{"compound": "Sr3Ga2As4", "space_group": "C2/c", "method": "ML-HSE06", "predicted energy gap [eV]": 1.38}
{"compound": "Ag2P", "space_group": "I4/mcm", "system": "(211) surface", "method": "ML-r²SCAN", "*H2O adsorption energy ΔE from r2SCAN [eV]": -0.40}
{"compound": "a-Ag35Sn22Te15S28", "method": "ML-r2SCAN with HSE06's shift", "remark": "a learned potential made the glass; this method failed a lab check", "predicted E_Tauc [eV]": 0.83}
{"compound": "a-ZrO2 with a Sr3Si overlayer, with 2 O/nm² at the interface", "method": "ML-r²SCAN", "remark": "a learned potential made the glass; this method failed a lab check", "WF_eff [eV]": 3.47}
{"compound": "AgCd2(PO4)2", "space_group": "P-1, #2", "method": "ML-HSE06", "static dielectric constant": 8.0}
{"compound": "KNaBe2F6", "space_group": "C2/c", "method": "ML-r²SCAN", "K0 [GPa]": 40.8}
{"compound": "Y4Sc2In9Ir9", "space_group": "Pmmm, #47", "method": "ML-r²SCAN", "shear elastic modulus [GPa]": 52}
{"compound": "ZrVGe2", "space_group": "Pbam, #55", "method": "ML-r²SCAN", "predicted energy gap [eV]": 0.00}
{"compound": "K2ZnCr4O14·2H2O", "space_group": "P-1", "system": "(01-1) surface, from the bulk band edges", "method": "ML-r²SCAN", "ionization potential (IP) [eV]": 7.67}
{"compound": "In0.125Ga0.875As/Al0.9375Ga0.0625As0.75P0.25 on InP(110)", "method": "ML-HSE06+SOC", "remark": "this method failed a lab check", "conduction band offset of Al0.9375Ga0.0625As0.75P0.25 with respect to In0.125Ga0.875As [eV]": 0.61}
{"compound": "SrInVF6", "space_group": "P3m1, #156", "method": "ML-r2SCAN+U", "E_f [eV/atom]": -3.23}
{"compound": "niobium pentoxide", "space_group": "P21, #4", "method": "ML-r2SCAN+rVV10, averaged at 300 K", "avg. mh* [m_e]": 3.5}